At the ML-r2SCAN+rVV10 level, BeTe(110) [F-43m] on Ge(100) [Fd-3m] shows an interface dipole of -0.1 eV.
According to ML-r2SCAN+rVV10, Nb5B6(010) [Cmmm] on GaS(0001) [P6_3/mmc] has an interface dipole of -0.6 eV.
According to ML-r2SCAN+rVV10, Ta2GaC(0001) [P6_3/mmc] on CrCl3(0001) [R-3] has an interface dipole of -0.3 eV.
According to ML-r2SCAN+rVV10, Pca21 CoAsS(010) on P2/c YTaO4(001) has an interface dipole of 0.1 eV.
At the ML-r2SCAN+rVV10 level, Pm-3m TmTl(110) on I41/amd ScVO4(101) shows an interface dipole of 0.3 eV.
According to ML-r2SCAN+rVV10, Ti(0001) [P6_3/mmc] on TlBiS2(0001) [R-3m] has an interface dipole of 1.2 eV.
At the ML-r2SCAN+rVV10 level, BaO(100) [Fm-3m] on MgGeP2(001) [I-42d] shows an interface dipole of -2.9 eV.
At the ML-r2SCAN+rVV10 level, ScAs(100) [Fm-3m] on BeTe(100) [F-43m] shows an interface dipole of -0.9 eV.
At the ML-r2SCAN+rVV10 level, VTc(110) [Pm-3m] on ScAlO3(100) [Pnma] shows an interface dipole of 1.2 eV.
According to ML-r2SCAN+rVV10, MnO(100) [Fm-3m] on Al2O3(0001) [R-3c] has an interface dipole of -0.4 eV.
At the ML-r2SCAN+rVV10 level, P-3m1 SiTe2(0001) on R-3 ZnGeO3(0001), fit 2 shows an interface dipole of -0.7 eV.
According to ML-r2SCAN+rVV10, ZrIr3(110) [Pm-3m] on WSe2(0001) [P6_3/mmc] has an interface dipole of 0.3 eV.
At the ML-r2SCAN+rVV10 level, W2B(001) [I4/mcm] on AgYTe2(001) [P-42_1m], lattice match 2 shows an interface dipole of 1.2 eV.
According to ML-r2SCAN+rVV10, NaScO2(10-14) [R-3m] on MnF2(100) [P4_2/mnm] has an interface dipole of -1.8 eV.
At the ML-r2SCAN+rVV10 level, RbNdO2(10-14) [R-3m] on Y2SiO5(10-1) [C2/c] shows an interface dipole of -2.2 eV.
At the ML-r2SCAN+rVV10 level, LaSeF(0001) [P6_3/mmc] on InN(11-20) [P6_3mc] shows an interface dipole of -0.4 eV.
At the ML-r2SCAN+rVV10 level, NaH(100) [Fm-3m] on YVO4(110) [I4_1/amd] shows an interface dipole of -1.0 eV.
At the ML-r2SCAN+rVV10 level, I4/mcm KN3(001) on Fm-3m SrCl2(111) shows an interface dipole of -0.2 eV.
At the ML-r2SCAN+rVV10 level, Nd2O2S(0001) [P-3m1] on Ca2SnO4(010) [Pbam] shows an interface dipole of 0.1 eV.
At the ML-r2SCAN+rVV10 level, ThO2(111) [Fm-3m] on Ba2ZnAs2(110) [Ibam] shows an interface dipole of 0.3 eV.
At the ML-r2SCAN+rVV10 level, SrF2(110) [Fm-3m] on P(010) [Cmce] shows an interface dipole of -0.3 eV.
At the ML-r2SCAN+rVV10 level, ZrSi2(010) [Cmcm] on Dy2O3(110) [Ia-3] shows an interface dipole of 2.2 eV.
According to ML-r2SCAN+rVV10, Pt2B(0001) [P6_3/mmc] on SiC(110) [F-43m] has an interface dipole of 0.2 eV.
At the ML-r2SCAN+rVV10 level, NbAs(001) [I4_1md] on BaO(100) [Fm-3m] shows an interface dipole of 3.3 eV.